crystal	method	remark	result
a-Si0.85Ti0.08Y0.07Ox	ML-HSE06	a learned potential made the glass	predicted Eg including tail states 5.1 eV
a-Se0.67As0.26S0.07	ML-r2SCAN+D3	a learned potential made the glass	predicted Eg excluding tail states 1.7 eV
a-Si0.4Y0.34Sc0.16Al0.1Ox	ML-r2SCAN	a learned potential made the glass	predicted Eg including tail states 4.5 eV
a-Si0.84La0.16Ox	ML-HSE06	a learned potential made the glass	predicted Eg including tail states 5.9 eV
amorphous Sc47Si47Ti6 oxynitride with 34% N	ML-r2SCAN	a learned potential made the glass	predicted Eg including tail states 2.6 eV
a-Te0.69Sb0.16Ge0.15	ML-r2SCAN+D3	a learned potential made the glass	predicted Eg excluding tail states 0.9 eV
a-Ge0.38S0.28Ga0.26Sb0.08	ML-r2SCAN+D3	a learned potential made the glass	predicted Eg excluding tail states 1.5 eV
amorphous aluminum germanium oxynitride (Al0.57Ge0.43O1.447N0.179)	ML-r2SCAN	a learned potential made the glass	predicted Eg including tail states 3.2 eV
amorphous S95Ta5 oxide	ML-r2SCAN	a learned potential made the glass	predicted Eg including tail states 3.8 eV
amorphous As23Sb5Te65S7	ML-HSE06	a learned potential made the glass	predicted Eg excluding tail states 1.3 eV
a-Y0.52Al0.39Si0.09Ox	ML-r2SCAN	a learned potential made the glass	predicted Eg including tail states 4.3 eV
a-Hf0.41Si0.4Mg0.19Ox	ML-HSE06	a learned potential made the glass	predicted Eg including tail states 5.5 eV
a-As0.67Sb0.33	ML-r2SCAN+D3	a learned potential made the glass	predicted Eg excluding tail states 1.2 eV
amorphous Si82Sc18 oxynitride with 11% N	ML-r2SCAN	a learned potential made the glass	predicted Eg including tail states 3.7 eV
a-Ge0.58Mg0.42Ox	ML-r2SCAN	a learned potential made the glass	predicted Eg including tail states 3.5 eV
amorphous Al45Ti36Ta19 oxide	ML-HSE06	a learned potential made the glass	predicted Eg including tail states 4.3 eV